Estimates for ideal, clean interfaces

Fm3̄m PbTe(110)/I4̄2d AgInSe₂(101) interface; ML-estimated r2SCAN+rVV10; work of separation per unit area: 0.54 J m-2
Pm-3m VTc(111) on P63/mcm Y5Si3(0001); ML-estimated r2SCAN+rVV10; work of separation per unit area: 3.73 J m-2